Estimates for ideal, clean interfaces

WC-type ZrTe(101̄0)/α-BaCu₂S₂(001) interface by surrogate r2SCAN+rVV10 (remark: this method failed a lab check: work of separation) → work of separation 0.6 J m⁻²
Ca(001) in contact with Zr-terminated orthorhombic perovskite-type SrZrO₃(010) by surrogate r2SCAN+rVV10 (remark: this method failed a lab check: a work of adhesion's change between two substrates) → work of separation 1.11 J m⁻²
I4/mmm TiAl3(001) on P-6m2 MoP(0001) by surrogate r2SCAN+rVV10 → work of separation 5.05 J m⁻²
D0a TaNi₃(010)/rock-salt HoAs(100) interface by surrogate r2SCAN+rVV10 → work of separation 2.69 J m⁻²
CaCu5-type ThIr₅(101̄0)/scheelite-type SrZnF₄(101) interface by surrogate r2SCAN+rVV10 (remark: this method failed a lab check: work of separation) → work of separation 1.99 J m⁻²
monoclinic Sr₂B₂O₅(001)/orthorhombic Sb₂Se₃(101) interface by surrogate r2SCAN+rVV10 → work of separation 0.36 J m⁻²
P-3m1 PtSe2(0001) on Fm-3m VH2(110) by surrogate r2SCAN+rVV10 → work of separation 1.12 J m⁻²
hexagonal Hf₂S(0001)/hexagonal Nb₂AlC(0001) interface by surrogate r2SCAN+rVV10 → work of separation 4.25 J m⁻²
cubic TiN(100)/zircon-type ZrSiO₄(110) interface by surrogate r2SCAN+rVV10 (remark: this method failed a lab check: work of separation) → work of separation 1.09 J m⁻²
Ca(111) in contact with calcium hexaboride-type YB₆(111) by surrogate r2SCAN+rVV10 (remark: this method has passed no lab check, and failed one on pairs that react) → work of separation 1.7 J m⁻²
Sr(001) in contact with O-terminated delafossite-type PdCoO₂(0001) by surrogate r2SCAN+rVV10 (remark: this method has passed no lab check, and failed one on pairs that react) → work of separation 4.45 J m⁻²
orthorhombic ZrSi(111)/cubic Ir(100) interface by surrogate r2SCAN+rVV10 → work of separation 4.9 J m⁻²
tetragonal TiAl₃(001)/monoclinic HgCdO₂(111̄) interface by surrogate r2SCAN+rVV10 (remark: this method failed a lab check: work of separation) → work of separation 3.44 J m⁻²
C40 TaGe₂(101̄0)/bcc W(110) interface by surrogate r2SCAN+rVV10 → work of separation 4.09 J m⁻²
Fd-3m SrPd2(110) on Cmcm TiSi2(021) by surrogate r2SCAN+rVV10 → work of separation 3.18 J m⁻²
P2/c InNbO4(010) on Pnma SrCaSn(100) by surrogate r2SCAN+rVV10 → work of separation 1.53 J m⁻²
P21 HfZrO4(001) [ferroelectric hafnia (100)] on Cmcm Ca3VN3(100) by surrogate r2SCAN+rVV10 → work of separation 1.57 J m⁻²
NiAl(110) in contact with cubic perovskite-type KTaO₃(110) by surrogate r2SCAN+rVV10 (remark: this method failed a lab check: a work of adhesion's change between two substrates) → work of separation 0.91 J m⁻²
Pnma PtGe(101) on Fm-3m LaH2(110) by surrogate r2SCAN+rVV10 → work of separation 1.84 J m⁻²
Re(0001) in contact with La-terminated X1 oxyorthosilicate-type La₂SiO₅(010) by surrogate r2SCAN+rVV10 (remark: this method failed a lab check: a work of adhesion's change between two substrates) → work of separation 1.19 J m⁻²
hexagonal Zr₅Al₃C(101̄1)/trigonal TiTe₂(0001) interface by surrogate r2SCAN+rVV10 → work of separation 1.46 J m⁻²
P21/c Ag2SiS3(10-1) on P-3m1 La2O3(0001) by surrogate r2SCAN+rVV10 → work of separation 0.49 J m⁻²
orthorhombic RuB₂(100)/bcc Ta(100) interface by surrogate r2SCAN+rVV10 → work of separation 4.94 J m⁻²
spinel ZnRh₂O₄(110)/cubic PbS(110) interface by surrogate r2SCAN+rVV10 → work of separation 2.21 J m⁻²
R-3m PtCoO2(0001) on F-43m GaSb(110) by surrogate r2SCAN+rVV10 (remark: this method failed a lab check: work of separation) → work of separation 3.74 J m⁻²
trirutile Bi₂MgO₆(101)/orthorhombic CrSBr(001) interface by surrogate r2SCAN+rVV10 → work of separation 0.33 J m⁻²
trirutile ZnSb₂O₆(101)/trirutile MgTa₂O₆(101) interface by surrogate r2SCAN+rVV10 → work of separation 3.38 J m⁻²
double perovskite Ca₃WO₆(101̄)/cubic ZnAl₂O₄(110) interface by surrogate r2SCAN+rVV10 → work of separation 2.59 J m⁻²
cubic K₂Pt(110)/orthorhombic BiVO₄(010) interface by surrogate r2SCAN+rVV10 → work of separation 0.78 J m⁻²
P63/mmc V2AlC(10-10) on I4/mmm SrGa4(101) by surrogate r2SCAN+rVV10 → work of separation 1.77 J m⁻²
β-Mo₂N(001)/tetragonal InGaSb₂(001) [zincblende (100)] interface by surrogate r2SCAN+rVV10 (remark: this method failed a lab check: work of separation) → work of separation 2.04 J m⁻²
β-Zr₂N₂S(0001)/zircon-type YVO₄(100) interface by surrogate r2SCAN+rVV10 → work of separation 1.07 J m⁻²